Estimates from a network trained on simulations for known or invented materials (not calculations).

Task: estimate the ML-r2SCAN+rVV10 result for the calcium cadmium bromide Ca₃CdBr₈ (R3̄m).
Answer: mh* (ab plane) 2.58 m_e

Task: estimate the ML-r²SCAN result for BaW2O7 (P4/nmm).
Answer: mh* (ab plane) 2.56 m_e

Task: estimate the ML-r²SCAN result for K2NbPN4 (I-4).
Answer: mh* (ab plane) 1.64 m_e

Q: What does ML-r2SCAN+rVV10 give for the rubidium lithium rhodium chloride Rb₂LiRhCl₆ (P3̄m1)?
A: The mh* (ab plane) is 4.2 m_e.

Q: What does ML-r2SCAN+rVV10 give for the barium tin chloride Ba₃SnCl₈ (I4/mmm)?
A: The mh* (ab plane) is 1.63 m_e.

Q: What does ML-r2SCAN+U give for distrontium titanate (P4₃22)?
A: The mh* (ab plane) is 6.1 m_e.

Task: estimate the ML-r2SCAN+U result for the strontium nickel oxide Sr₄NiO₆ (R3̄c).
Answer: mh* (ab plane) 3.11 m_e

Task: estimate the ML-r²SCAN result for CaGaO₇ScZn₃ (P6₃mc).
Answer: mh* (ab plane) 2.25 m_e

Q: What does ML-r²SCAN give for Cs2SrP4O12 (I-4)?
A: The mh* (ab plane) is 25.2 m_e.

Task: estimate the ML-r2SCAN+rVV10 result for Ga₂NaPSe₄ (I4̄).
Answer: mh* (ab plane) 1.57 m_e

Q: What does ML-r2SCAN+rVV10 give for Rb2TbI4F (R-3)?
A: The mh* (ab plane) is 1.70 m_e.

Task: estimate the ML-r²SCAN result for the sodium lithium zirconium sulfide Na₃LiZr₃S₈ (R3̄m).
Answer: mh* (ab plane) 0.68 m_e

Q: What does ML-r2SCAN+rVV10 give for OPSbSr₄ (I4mm)?
A: The mh* (ab plane) is 0.43 m_e.

Q: What does ML-r²SCAN give for the francium magnesium hydride Fr₄Mg₃H₁₀ (I4/mmm)?
A: The mh* (ab plane) is 1.00 m_e.

Task: estimate the ML-r2SCAN+U result for O₁₂S₃Zn₂ (R3̄).
Answer: mh* (ab plane) 11.2 m_e

Q: What does ML-r²SCAN give for the yttrium lithium sulfide YLi₃S₃ (P3̄1m)?
A: The mh* (ab plane) is 1.57 m_e.